ML-r2SCAN+rVV10 predicts that monolayer MoSe2 on Cu(110) has an unrelaxed interfacial cleavage energy of 1.0 J/m².
ML-HSE06 with spin–orbit coupling predicts that Ge/ZnSe0.9375Te0.0625 on Si0.5Ge0.5(001) (remark: this method failed a lab check) has a conduction band offset ΔEc (positive if lower in the first layer) of 0.0 eV.
ML-r2SCAN+rVV10 with HSE06 band edges predicts that a W(110) coating on CaTiO3(001) (orthorhombic perovskite structure) has an n-type barrier height of 0.1 eV.
ML-r2SCAN+U predicts that a (0 0 1)-oriented surface of Co1 O5 P1 Zn1 (space group Pnma, no. 62) has an IP of 7.0 eV.
ML-HSE06 hybrid DFT gives Ca1 O8 S2 Zn1 (space group P-3m1, no. 164) a high-frequency relative permittivity of 2.5.
ML-r2SCAN+rVV10 gives Br6 Gd1 Sn1 Tl1 (space group P312, no. 149) a heat of formation of -1.4 eV/atom.
ML-r2SCAN meta-GGA predicts that Sr6GeN2Te (space group Pmn21) (temperature: 300) has a mean κ_lat at 300 K with no phonon–isotope scattering (r2SCAN phonon BTE) of 1.2 W/(m K).
ML-HSE06 hybrid DFT predicts that the (0001) surface of Mg2Ga2S5 (space group P-3m1) (from the bulk band edges) has an IP of 5.9 eV.